Predictions of a model fitted to DFT:

When trigonal Sm$_2$O$_2$Se (01$\bar{1}$1) on top of tetragonal TiAlN$_2$ (001) [rock salt (100)] is calculated with ML-r2SCAN+rVV10 (remark: this method failed a lab check), the separation work is 1.4 J/m^2. We ran ML-r2SCAN+rVV10 on Pm-3m LaSn3(110) on Pm-3m BaSnO3(110) (remark: this method failed a lab check) and found that its separation work is 1.7 J/m^2. We ran ML-r2SCAN+rVV10 on tetragonal BaS$_3$ (100) on top of trigonal SrZn$_2$P$_2$ (0001) (remark: this method failed a lab check) and found that its separation work is 0.6 J/m^2. When P-3m1 Li2CeN2(0001) on C2/c ZnSiO3(110) is calculated with ML-r2SCAN+rVV10 (remark: this method failed a lab check), the separation work is 1.1 J/m^2.